Estimated by a model fitted to DFT

cubic Fe (100)/orthorhombic Cu₃Sn (001) by surrogate r2SCAN+rVV10 => ideal work of separation (W_sep) 2.8 J/m^2
cubic HoTl (111)/cubic ScPt (110) by surrogate r2SCAN+rVV10 => ideal work of separation (W_sep) 2.2 J/m^2
Im-3m Mo(110) on P-62m Pt2Ge(10-10) by surrogate r2SCAN+rVV10 => ideal work of separation (W_sep) 4.3 J/m^2
cubic LuRh₂ (110)/trigonal Zr₅Te₆ (112̄0) by surrogate r2SCAN+rVV10 => ideal work of separation (W_sep) 3 J/m^2